Neural-network predictions for real and hypothetical materials:

We ran ML-HSE06 + spin-orbit coupling on the junction between In0.5Ga0.5P and In0.4375Al0.0625Ga0.5P grown on GaAs(001) (remark: this method failed a lab check) and found that its barrier height for holes going from In0.5Ga0.5P to In0.4375Al0.0625Ga0.5P is 0.03 eV.
When the junction between In0.125Al0.875Sb and Al0.4375Ga0.5625N grown on GaN(0001) is calculated with ML-HSE06 + spin-orbit coupling (remark: this method failed a lab check), the barrier height for holes going from In0.125Al0.875Sb to Al0.4375Ga0.5625N is 2.10 eV.
When the junction between AlAs0.125Sb0.875 and In0.4375Ga0.5625As0.125Sb0.875 grown on InAs0.75P0.25(001) is calculated with ML-HSE06 + spin-orbit coupling (remark: this method failed a lab check), the barrier height for holes going from AlAs0.125Sb0.875 to In0.4375Ga0.5625As0.125Sb0.875 is -0.59 eV.
We ran ML-HSE06 + spin-orbit coupling on the junction between MgS0.8125Se0.1875 and GaAs0.25P0.75 grown on Al0.3125Ga0.6875P(001) (remark: this method failed a lab check) and found that its barrier height for holes going from MgS0.8125Se0.1875 to GaAs0.25P0.75 is -1.85 eV.
We ran ML-HSE06 + spin-orbit coupling on the junction between Al0.0625Ga0.9375As and Hg0.25Mg0.75S0.875Te0.125 grown on In0.125Al0.875As(001) (remark: this method failed a lab check) and found that its barrier height for holes going from Al0.0625Ga0.9375As to Hg0.25Mg0.75S0.875Te0.125 is 1.22 eV.
When In0.1875Al0.8125As0.4375Sb0.5625/GaAs0.3125Sb0.6875 on GaP0.375Sb0.625(110) is calculated with ML-HSE06 + spin-orbit coupling (remark: this method failed a lab check), the barrier height for holes going from In0.1875Al0.8125As0.4375Sb0.5625 to GaAs0.3125Sb0.6875 is -0.42 eV.
When the junction between Ge0.875Sn0.125 and In0.0625Al0.9375P grown on GaAs0.5625P0.4375(001) is calculated with ML-HSE06 + spin-orbit coupling (remark: this method failed a lab check), the barrier height for holes going from Ge0.875Sn0.125 to In0.0625Al0.9375P is 1.93 eV.
When the junction between AlN and In0.375Ga0.625N grown on ZnO(0001) is calculated with ML-HSE06 + spin-orbit coupling (remark: this method failed a lab check), the barrier height for holes going from AlN to In0.375Ga0.625N is -0.76 eV.
We ran ML-HSE06 + spin-orbit coupling on AlSb/AlAs0.0625Sb0.9375 on AlAs0.1875Sb0.8125(110) (remark: this method failed a lab check) and found that its barrier height for holes going from AlSb to AlAs0.0625Sb0.9375 is 0.06 eV.
When the junction between In0.6875Ga0.3125As and In0.25Al0.75As0.75Sb0.25 grown on In0.75Al0.25As(001) is calculated with ML-HSE06 + spin-orbit coupling (remark: this method failed a lab check), the barrier height for holes going from In0.6875Ga0.3125As to In0.25Al0.75As0.75Sb0.25 is 0.06 eV.
We ran ML-HSE06 + spin-orbit coupling on the junction between Si0.25Ge0.75 and In0.9375Al0.0625As grown on Si0.09375Ge0.90625(001) (remark: this method failed a lab check) and found that its barrier height for holes going from Si0.25Ge0.75 to In0.9375Al0.0625As is 0.07 eV.
When the junction between CdTe and In0.875Al0.125Sb grown on CdTe(001) is calculated with ML-HSE06 + spin-orbit coupling (remark: this method failed a lab check), the barrier height for holes going from CdTe to In0.875Al0.125Sb is -0.64 eV.
We ran ML-HSE06 + spin-orbit coupling on the junction between AlAs0.5625Sb0.4375 and Cd0.375Mg0.625S0.875Se0.125 grown on InP(001) (remark: this method failed a lab check) and found that its barrier height for holes going from AlAs0.5625Sb0.4375 to Cd0.375Mg0.625S0.875Se0.125 is 1.90 eV.
We ran ML-HSE06 + spin-orbit coupling on the junction between Ge and In0.0625Al0.3125Ga0.625P grown on Si(001) (remark: this method failed a lab check) and found that its barrier height for holes going from Ge to In0.0625Al0.3125Ga0.625P is 1.38 eV.
When the junction between Hg0.4375Mg0.5625S0.5Se0.5 and In0.625Al0.375As0.75P0.25 grown on InP(001) is calculated with ML-HSE06 + spin-orbit coupling (remark: this method failed a lab check), the barrier height for holes going from Hg0.4375Mg0.5625S0.5Se0.5 to In0.625Al0.375As0.75P0.25 is -0.87 eV.
When In0.25Ga0.75Sb/In0.25Al0.75As0.1875Sb0.8125 on MgS0.5Te0.5(110) is calculated with ML-HSE06 + spin-orbit coupling (remark: this method failed a lab check), the barrier height for holes going from In0.25Ga0.75Sb to In0.25Al0.75As0.1875Sb0.8125 is 0.49 eV.
We ran ML-HSE06 + spin-orbit coupling on the junction between In0.5625Al0.0625Ga0.375As and In0.0625Al0.5Ga0.4375As grown on InP(001) (remark: this method failed a lab check) and found that its barrier height for holes going from In0.5625Al0.0625Ga0.375As to In0.0625Al0.5Ga0.4375As is 0.09 eV.
We ran ML-HSE06 + spin-orbit coupling on the junction between Hg0.0625Zn0.125Cd0.8125S0.5Se0.1875Te0.3125 and GaSb grown on GaSb(001) (remark: this method failed a lab check) and found that its barrier height for holes going from Hg0.0625Zn0.125Cd0.8125S0.5Se0.1875Te0.3125 to GaSb is -1.13 eV.
When the junction between In0.625Al0.1875Ga0.1875As and Al0.9375Ga0.0625As0.625Sb0.375 grown on ZnSe(001) is calculated with ML-HSE06 + spin-orbit coupling (remark: this method failed a lab check), the barrier height for holes going from In0.625Al0.1875Ga0.1875As to Al0.9375Ga0.0625As0.625Sb0.375 is -0.07 eV.
We ran ML-HSE06 + spin-orbit coupling on GaAs0.4375Sb0.5625/Hg0.0625Mg0.9375S on In0.5Al0.5As(001) (remark: this method failed a lab check) and found that its barrier height for holes going from GaAs0.4375Sb0.5625 to Hg0.0625Mg0.9375S is 2.40 eV.
We ran ML-HSE06 + spin-orbit coupling on the junction between In0.25Ga0.75As0.25Sb0.75 and In0.875Ga0.125As grown on InAs0.5P0.5(001) (remark: this method failed a lab check) and found that its barrier height for holes going from In0.25Ga0.75As0.25Sb0.75 to In0.875Ga0.125As is 0.59 eV.
We ran ML-HSE06 + spin-orbit coupling on the junction between In0.6875Al0.3125Sb and CdTe grown on GaSb(001) (remark: this method failed a lab check) and found that its barrier height for holes going from In0.6875Al0.3125Sb to CdTe is 0.61 eV.
We ran ML-HSE06 + spin-orbit coupling on the junction between In0.8125Al0.1875As0.5625P0.4375 and In0.375Ga0.625As0.5P0.5 grown on GaP0.25Sb0.75(110) (remark: this method failed a lab check) and found that its barrier height for holes going from In0.8125Al0.1875As0.5625P0.4375 to In0.375Ga0.625As0.5P0.5 is -0.20 eV.
When the junction between AlAs0.75Sb0.25 and InAs grown on In0.1875Al0.8125As(001) is calculated with ML-HSE06 + spin-orbit coupling (remark: this method failed a lab check), the barrier height for holes going from AlAs0.75Sb0.25 to InAs is -0.41 eV.
When Al0.5Ga0.5Sb/In0.75Al0.25As0.75Sb0.25 on AlSb(001) is calculated with ML-HSE06 + spin-orbit coupling (remark: this method failed a lab check), the barrier height for holes going from Al0.5Ga0.5Sb to In0.75Al0.25As0.75Sb0.25 is 0.22 eV.
We ran ML-HSE06 + spin-orbit coupling on In0.6875Ga0.3125As0.875P0.125/Zn0.5Mg0.5Se0.125Te0.875 on InP(001) (remark: this method failed a lab check) and found that its barrier height for holes going from In0.6875Ga0.3125As0.875P0.125 to Zn0.5Mg0.5Se0.125Te0.875 is 0.23 eV.
We ran ML-HSE06 + spin-orbit coupling on AlSb/GaAs on InP(001) (remark: this method failed a lab check) and found that its barrier height for holes going from AlSb to GaAs is 0.25 eV.
We ran ML-HSE06 + spin-orbit coupling on the junction between GaAs0.8125Sb0.1875 and AlAs0.375P0.625 grown on GaAs(001) (remark: this method failed a lab check) and found that its barrier height for holes going from GaAs0.8125Sb0.1875 to AlAs0.375P0.625 is 1.09 eV.
We ran ML-HSE06 + spin-orbit coupling on the junction between In0.1875Al0.125Ga0.6875As0.875Sb0.125 and Al0.9375Ga0.0625As0.875P0.125 grown on GaAs0.625P0.375(001) (remark: this method failed a lab check) and found that its barrier height for holes going from In0.1875Al0.125Ga0.6875As0.875Sb0.125 to Al0.9375Ga0.0625As0.875P0.125 is 0.87 eV.
We ran ML-HSE06 + spin-orbit coupling on the junction between Zn0.4375Cd0.5625Se and MgSe0.875Te0.125 grown on Zn0.125Cd0.875Se(001) (remark: this method failed a lab check) and found that its barrier height for holes going from Zn0.4375Cd0.5625Se to MgSe0.875Te0.125 is 0.49 eV.
We ran ML-HSE06 + spin-orbit coupling on the junction between ZnS and In0.4375Ga0.5625P grown on ZnSe(001) (remark: this method failed a lab check) and found that its barrier height for holes going from ZnS to In0.4375Ga0.5625P is -0.88 eV.
We ran ML-HSE06 + spin-orbit coupling on the junction between GaAs and Zn0.0625Mg0.9375S grown on In0.1875Al0.8125P(001) (remark: this method failed a lab check) and found that its barrier height for holes going from GaAs to Zn0.0625Mg0.9375S is 2.48 eV.